* CaZr$_2$NbPt$_6$ (space group Fmm2, no. 42): ML-r2SCAN predicted energy band gap 0.00 eV
* BaLaSbO$_5$ (space group P2$_1$, no. 4): ML-r2SCAN predicted energy band gap 3.56 eV
* Ba$_2$CoRuO$_6$ (space group Fm$\bar{3}$m, no. 225): ML-r2SCAN predicted energy band gap 0.46 eV
* SrErF$_5$ (space group P2$_1$/c, no. 14): ML-r2SCAN+rVV10, without spin-orbit coupling, averaged at 300 K, over all directions average hole effective mass 10.8 m₀
* monolayer tin monosulfide on a zirconium silicon telluride electrode: ML-r2SCAN+rVV10 with HSE06 band edges (remark: this method failed a lab check) n-type Schottky barrier 1.72 eV
* Ca$_6$MgO$_7$ (space group R$\bar{3}$m, no. 166): ML-r2SCAN formation energy from the elements -3.14 eV per atom
* CsAg$_3$P$_4$O$_4$F$_{16}$ (space group P2$_1$2$_1$2$_1$, no. 19): ML-r2SCAN effective mass of holes 25.4 m₀
* La2Si2O7 (space group C2/m), Zr on La's site: ML-HSE06 (remark: further charges may be stable) E(-/0) - E$_{VBM}$ 6.18 eV
* Mg$_4$SeO$_3$ (space group R3m, no. 160), O vacancy: ML-DD-RSH-CAM (remark: further charges may be stable) E(-/0) - E$_{VBM}$ 4.40 eV
* GdCrGeO$_5$ (space group P2$_1$2$_1$2$_1$, no. 19): ML-r2SCAN+U+rVV10 predicted energy band gap 3.10 eV
* Fm$\bar{3}$m platinum(100) on a Pm$\bar{3}$m MgPd(110) substrate, coincidence cell 4: ML-r2SCAN+rVV10 (remark: this method failed a lab check) interfacial work of separation 3.77 J m⁻²
* lacunar spinel AlV$_4$S$_8$ (space group F$\bar{4}$3m, no. 216): ML-HSE06 electron band mass 1.94 m₀